Machine-learning estimates, not calculations

crystal; theory; remark; result
YMg(100) grown on NaInS₂(10-11); ML-predicted r²SCAN+rVV10; this method failed a lab check: work of separation; work of interfacial separation 2.71 J/m2
BaTiSi₃O₉(0001) grown on neodymium oxyselenide (0001); ML-predicted r²SCAN+rVV10; -; work of interfacial separation 1.54 J/m2
lanthanum monotelluride (100) grown on vanadium nitride (100); ML-predicted r²SCAN+rVV10; -; work of interfacial separation 1.29 J/m2
Gd₂BiO₂(001) grown on PrHg(110); ML-predicted r²SCAN+rVV10; -; work of interfacial separation 2.01 J/m2
sodium(110)/WC-terminated ditungsten carbide (110) interface; ML-predicted r²SCAN+rVV10; this method has passed no lab check, and failed one on pairs that react; work of separation (WoS) 1.52 J/m2
platinum monogermanide (001) grown on NdRhO₃(001); ML-predicted r²SCAN+rVV10; this method failed a lab check: work of separation; work of interfacial separation 2.12 J/m2
tantalum diboride (10-12) grown on aluminum(100); ML-predicted r²SCAN+rVV10; -; work of interfacial separation 3.01 J/m2
P-3m1 Er2O2Se(01-11) on P212121 Ag2SiO3(011); ML-predicted r²SCAN+rVV10; -; work of interfacial separation 1.1 J/m2
rhodium(111) grown on zinc metasilicate (100); ML-predicted r²SCAN+rVV10; this method failed a lab check: work of separation; work of interfacial separation 1.37 J/m2
gallium antimonide (110) grown on cesium fluoride (100); ML-predicted r²SCAN+rVV10; -; work of interfacial separation 0.18 J/m2
nickel monosilicide (111) grown on zirconium monotelluride (10-11); ML-predicted r²SCAN+rVV10; -; work of interfacial separation 2.92 J/m2
tungsten diphosphide (010) grown on CaMgC₂O₆(10-14); ML-predicted r²SCAN+rVV10; this method failed a lab check: work of separation; work of interfacial separation 0.34 J/m2